Calculated results with some random noise added

InGaZnO4 [P2/m], nearest-neighbour pair of the Li_Zn substitutional defect and Li on the Zn sublattice, an ordered alloy by approximate HSE06 -> binding energy of the complex formed via Li_Zn(-1) + Li_Zn(-1) → Li_Zn–Li_Zn(-2) -0.34 eV
α-Ge, single As atom replacing Ge adjacent to the Ge vacancy by approximate HSE06 -> charge-conserving binding energy for As_Ge(+1) + v_Ge(-1) → As_Ge–v_Ge(0) 1.05 eV
α-Al2O3, Ga_Al-V_Al pair by approximate HSE06 (remark: Ga_Al–v_Al(+2) can rearrange into a lower defect; Ga_Al–v_Al can rearrange into a lower defect; v_Al(+2) can rearrange into a lower defect; the host may rearrange around v_Al(+2); v_Al can rearrange into a lower defect) -> binding energy (positive if they attract) (Ga_Al(0) + v_Al(+2) → Ga_Al–v_Al(+2)) -0.43 eV
GeO2, mobile interstitial Ni in the +2 charge state, rutile, unpaired electrons: 2 by approximate r2SCAN (remark: By the program's test, r2SCAN's top is a crossing of two electronic states, and not a smooth saddle) -> migration barrier (along [0 0 1]) 1.31 eV
α-quartz SiO2, interstitial Fe atom with charge +2, unpaired electrons: 4 by approximate HSE06 -> diffusion barrier (along [0 0 1]) 0.41 eV
bixbyite In2O3, Si on the In site beside an Al_In substitution by approximate HSE06 -> +2/+1 charge-state transition energy above the VBM 0.71 eV
rock-salt MgO, substitutional N on the O sublattice paired with Na substituting for Mg by approximate HSE06 -> transition level above valence band (0/-1) 2.01 eV
SiGe, ordered as zinc blende (the real alloy is random), 1NN complex of P at a site normally held by Ge with C on the Si sublattice by approximate HSE06 (remark: C_Si–P_Ge(0) can rearrange into a lower defect; C_Si(0) can rearrange into a lower defect) -> binding energy, neutral complex from neutral partners -0.41 eV
wurtzite GaN [P63mc], Be on Ga's site next to interstitial F by approximate HSE06 (remark: Be_Ga–F_i(+1) can rearrange into a lower defect; Be_Ga–F_i can rearrange into a lower defect) -> +1/0 thermodynamic level below the CBM 2.76 eV
3C-SiC, mobile interstitial Zr in charge state +2 by approximate r2SCAN (remark: If the spin changes on the way, to 2 unpaired electrons, the barrier in r2SCAN could be as low as 1.84 eV) -> hopping barrier for long-range diffusion (in all three dimensions) 2.67 eV
HfZrO4 [Pc], C substituting for O paired with one W atom in place of a host Hf atom at nearest-neighbour distance, an ordered alloy by approximate HSE06 -> binding energy (positive if they attract) (C_O(-2) + W_Hf(+1) → C_O–W_Hf(-1)) 1.51 eV
monoclinic ZrO2, C at an O site next to C in place of one O atom by approximate HSE06 (remark: a level of C_O–C_O may be missing) -> thermodynamic +2/+1 level above the valence band 3.36 eV
zinc-blende ZnS, 0 state of W on interstitial sites by approximate r2SCAN (remark: The program warned of excitonic_instability at the lowest form or on the highest hop, so an electronic state may not be the lowest; At the highest saddle the closed shell isn't the lowest electronic state; If the spin changes on the way, to 4 unpaired electrons, the barrier in r2SCAN could be as low as 0.61 eV; If the spin changes on the way, to 4 unpaired electrons, the barrier in HSE06 could be as low as 0.64 eV; If the spin changes on the way, to 2 unpaired electrons, the barrier in r2SCAN in the smaller cell could be as low as 0.98 eV) -> hopping barrier for long-range diffusion (in all three dimensions) 0.92 eV
BN, S interstitial, q = 0, hexagonal by approximate r2SCAN -> long-range migration barrier (within the (0 0 1) plane) 0.46 eV
CaF2, interstitial Cl atom, q = -1, fluorite-type by approximate r2SCAN (remark: In r2SCAN a form with the displaced host atom further from the guest, or the host further rearranged, lies up to 0.5 eV below the lowest compact form; The lowest form's or the saddle's largest moves, in the smaller cell and then in HSE06, add up to over 0.8 Å, so HSE06's value is less sure) -> activation energy for migration (in all three dimensions) 0.59 eV
silicon, 1NN complex of In substituting for Si with Ge at a site normally held by Si by approximate HSE06 (remark: Ge_Si–In_Si(0) may not be converged) -> thermodynamic 0/-1 level above the valence band 0.72 eV
rutile SnO2 [P42/mnm], Zn on Sn's site next to a vacancy of O by approximate HSE06 -> neutral binding energy 5.24 eV
TaN [P-6m2], C_N-V_N pair, WC-type by approximate r2SCAN -> migration barrier (within the (0 0 1) plane) 4.59 eV
anatase TiO2, complex of a F atom occupying an O site and Y on the Ti site by approximate HSE06 (remark: the host may rearrange around Y_Ti(+1)) -> binding energy evaluated at the host's own trapped hole's level 0.13 eV
SrTiO3 [I4/mcm], S interstitial [+2], tetragonal by approximate HSE06 -> migration barrier (in all three dimensions) 0.85 eV
A-type La2O3, La vacancy by approximate HSE06 (remark: the host may rearrange around v_La(-1)) -> -1/-3 level, VBM-referenced 1.25 eV
bulk 2H-MoS2, N_S-V_Mo complex by approximate HSE06 (remark: N_S–v_Mo can rearrange into a lower defect) -> binding energy (positive if they attract) (between neutral defects) 0.23 eV
hafnon, HfSiO4, one Ti atom in place of a host Hf atom adjacent to B occupying one Si site by approximate HSE06 (remark: the host may rearrange around B_Si–Ti_Hf(+1)) -> +1/0 thermodynamic level below the CBM 6.62 eV
ZnO [P63mc], As interstitial carrying total charge +3, wurtzite by approximate r2SCAN (remark: In r2SCAN a form with the displaced host atom further from the guest, or the host further rearranged, lies up to 0.4 eV below the lowest compact form) -> migration barrier (within the (0 0 1) plane) 0.65 eV
ZnTe [F-43m], W migration by the interstitial mechanism, zinc-blende, charge 0, unpaired electrons: 4 by approximate r2SCAN (remark: The search reached its limit of time before it had tried every likely hop, so a lower path is likelier than usual) -> migration energy (in all three dimensions) 0.43 eV
β-Si3N4 [P63/m], complex of C substituting for Si and Hf in place of one Si atom by approximate HSE06 (remark: some electrons of C_Si–Hf_Si(-4) may be the host's own; C_Si–Hf_Si(-4) may not be converged) -> E(-3/-4) − E_VBM 5.26 eV
orthorhombic Si2N2O, V_N vacancy by approximate HSE06 (remark: v_N(0) can rearrange into a lower defect; v_N can rearrange into a lower defect) -> transition level for +1/0 relative to the VBM 2.99 eV
wurtzite AlN, vacant N site and an interstitial H atom side by side by approximate HSE06 -> reaction energy gain for v_N(+1) + H_i(-1) → v_N–H_i(0) 1.68 eV
BAs [F-43m], vanadium migration by the interstitial mechanism, zinc-blende, charge +1, unpaired electrons: 2 by approximate DFT (r2SCAN) -> migration barrier for 3D percolation 2.7 eV
β-Ga2O3, complex of beryllium substituting for gallium and a missing gallium atom by approximate HSE06 (remark: Be_Ga–v_Ga(0) can rearrange into a lower defect; Be_Ga–v_Ga can rearrange into a lower defect; v_Ga(+1) can rearrange into a lower defect; the host may rearrange around v_Ga(+1); v_Ga can rearrange into a lower defect) -> defect-pair binding energy for Be_Ga(-1) + v_Ga(+1) → Be_Ga–v_Ga(0) 0.18 eV
monoclinic HfO2 [P21/c], substitutional nitrogen on the oxygen sublattice next to a vacancy on the oxygen site by approximate HSE06 -> charge-conserving binding energy for N_O(-1) + v_O(+2) → N_O–v_O(+1) 0.82 eV
ZrSiO4 [I41/amd], F atom occupying an O site next to a H atom at an interstitial site by approximate HSE06 (remark: the host may rearrange around F_O(-1)) -> energy lowering upon pairing, F_O(-1) + H_i(-1) → F_O–H_i(-2) 0.09 eV